# Output of a DFT surrogate for materials that may not exist (not simulated directly)

Q: What does ML-r2SCAN give for ZrLaCu2Ge4 [Amm2]?
A: The percentage of solar radiation absorbed by an opaque slab is 42.0 %.

Q: What does ML-r2SCAN give for LaCa4Au5 [P4/mmm]?
A: The percentage of solar radiation absorbed by an opaque slab is 32.6 %.

Q: What does ML-r²SCAN+rVV10 give for La4As17Pd18 [P-4m2]?
A: The percentage of solar radiation absorbed by an opaque slab is 44.7 %.

Q: What does ML-r2SCAN give for Nb3V8Ru [R3m]?
A: The percentage of solar radiation absorbed by an opaque slab is 36.6 %.

Q: What does ML-r2SCAN give for Sc4Ir2PtCu [R-3m]?
A: The percentage of solar radiation absorbed by an opaque slab is 40.5 %.

Q: What does ML-r2SCAN give for Mg2As3In4 [C2/m]?
A: The percentage of solar radiation absorbed by an opaque slab is 47.6 %.

Q: What does ML-r2SCAN give for MnSiGe [P-62m]?
A: The percentage of solar radiation absorbed by an opaque slab is 42.1 %.

Q: What does ML-r2SCAN give for Ag12Pt10Au [C2/m]?
A: The percentage of solar radiation absorbed by an opaque slab is 31.2 %.

Task: estimate the ML-r2SCAN result for Lu7Te2PdPt [P2].
Answer: percentage of solar radiation absorbed by an opaque slab 49.1 %

Q: What does ML-r2SCAN give for Co4NbFe6 [Cmmm]?
A: The percentage of solar radiation absorbed by an opaque slab is 39.0 %.

Task: estimate the ML-r2SCAN result for Hf3TiRu4 [Pmmm].
Answer: percentage of solar radiation absorbed by an opaque slab 46.2 %

Task: estimate the ML-r2SCAN result for Mn2AlFe4P [Imm2].
Answer: percentage of solar radiation absorbed by an opaque slab 42.4 %

Task: estimate the ML-r2SCAN result for Ti6CaAs2 [P-62m].
Answer: percentage of solar radiation absorbed by an opaque slab 43.9 %

Q: What does ML-r2SCAN give for Sc2ZnB6 [R-3m]?
A: The percentage of solar radiation absorbed by an opaque slab is 49.4 %.

Q: What does ML-r2SCAN give for La2LiIn [Amm2]?
A: The percentage of solar radiation absorbed by an opaque slab is 40.1 %.

Q: What does ML-r2SCAN give for YbHf4 [I4/mmm]?
A: The percentage of solar radiation absorbed by an opaque slab is 42.2 %.